Crystal & Symmetry & Theory & Remark & Result \\
\hline
Y2BiGaO6 & P4mm & ML-r2SCAN + spin-orbit coupling & - & r2SCAN gap with the coupling 2.05 eV \\
P3121 GeO2(10-10) on Pnma GeSe(100) & - & ML-r2SCAN+rVV10 & - & interface dipole 2.00 eV \\
B$_2$BaIrRe & I$\bar{4}$m2, tetragonal & ML-DFT (r2SCAN) & - & interband ε2 (0.75 eV) 16.4 \\
amorphous Si75N13H12 at 2.361 g/cm³ & - & ML-r2SCAN+rVV10 & a learned potential made the glass; the potential biases the coordination & mean coordination 3.8 \\
Zr12H32Au2Cl8N2O6 & P-1 & ML-r2SCAN+rVV10 & - & hole density of states mass 4.4 m_e \\
Mg3Co4Si16Mo4Ir3 & Cm & ML-DFT (r2SCAN) & - & reflectance (550 nm) 45.0 % \\
LuCrGa2TeO9 & P-1 & ML-r2SCAN and HSE06 & - & strongest infrared line 497 cm-1 \\
Bi$_2$MgPd$_4$ & P4$_2$/mnm, tetragonal & ML-DFT (r2SCAN) & - & permittivity at 633 nm (ε2) 16.9 \\